Provenance: each value below was estimated by a machine-learned model emulating the named method, and none was calculated or measured. Some random noise has been added.

ML-DFT-HSE06 predicts the interstitial trapping energy (energy before capture minus energy after, neutral charge states throughout) for N at an interstitial site added to a monovacancy with two Te substituted in its first shell in diamond-cubic Ge (Fd-3m) to be about 1.93 eV.
The short answer is that the ML-DFT-HSE06 trapping energy (energy released when the neutral cluster binds one more neutral interstitial) for one Al atom in an interstitial position bound to the vacancy-dopant cluster GaV in α-Ge is 4.98 eV.
The complex binding energy for neutral pair from neutral constituents (isolated defects minus complex) for the Na_i–Sr_Ge center in α-germanium, according to ML-DFT-HSE06, is about 1.7 eV.
What does ML-DFT-HSE06 give for the total binding energy (neutral cluster relative to all its separate neutral parts, positive if bound) of the vacancy-dopant cluster ZnSV in diamond cubic Si (Fd-3m)? 4.77 eV.
Estimated Eb (neutral pair from neutral constituents, > 0 is attractive) for interstitial Fe next to interstitial S in zinc-blende SiGe (F-43m, an ordered alloy) (ML-DFT-HSE06): 1.2 eV.
For the E_b (> 0 is attractive) for neutral defects for the In_Ge–Sc_Ge pair in zinc-blende SiGe (ordered arrangement of the alloy atoms), the ML-DFT-HSE06 value is 0.5 eV.
ML-DFT-HSE06 puts the binding energy (positive if they attract) (between neutral defects) for the Hfᵢ–Vac_{Si} pair in zinc-blende SiGe (F4̄3m, long-range-ordered alloy) at 2.9 eV.
In the case of Fe$_{Ge}$–Y$_{Ge}$ in zincblende Si$_{0.5}$Ge$_{0.5}$ (F$\bar{4}$3m, an ordered alloy), the E$_b$ for neutral defects (positive means attraction) from ML-DFT-HSE06 is 1.5 eV.
Question: For the S_i defect added to a vacancy decorated with four Zn on adjacent substitutional sites in Si (silicon), what is the neutral-interstitial binding energy in ML-DFT-HSE06? Answer: 5.4 eV.
ML-DFT-HSE06 | a dopant-vacancy complex of composition CSi2V in diamond-cubic Ge (Fd-3m) (remark: all defects neutral) | total cluster binding energy | 0.05 eV
Using ML-DFT-HSE06, we find that the binding energy (positive if they attract) (between neutral defects) for a P dopant on a Ge site neighboring an interstitial vanadium atom in zinc-blende Si0.5Ge0.5 (atomically ordered alloy) is 0.9 eV.
For Co on Ge's site next to interstitial Li in diamond-cubic Ge (Fd-3m), the ML-DFT-HSE06 E_b (neutral pair from neutral constituents, positive if bound) is 1.4 eV.
Note on a defect pair of a substitutional selenium impurity and a substitutional lithium impurity (Se_Ge–Li_Ge) in α-germanium: binding energy (positive if they attract) (between neutral defects) with ML-DFT-HSE06 is 2.4 eV.
The ML-DFT-HSE06 number for the complex binding energy (neutral defects, energy released on pairing) of the complex formed by a cadmium atom occupying a silicon lattice site and a vanadium atom occupying a silicon lattice site in zinc-blende Si₀.₅Ge₀.₅ (alloy in an ordered configuration) is about 1.3 eV.
Going by ML-DFT-HSE06, the complex binding energy for neutral defects (positive = bound) for manganese incorporated on the silicon sublattice neighboring hydrogen incorporated on the silicon sublattice in zinc-blende Si₀.₅Ge₀.₅ (F4̄3m, #216, modeled as an ordered alloy) should be 0.93 eV.
This section concerns an extra Al atom between lattice sites bound to a dopant-vacancy complex of composition N4V in diamond-cubic Ge (Fd-3m) (remark: all defects neutral), whose interstitial trapping energy in ML-DFT-HSE06 is 2.6 eV.
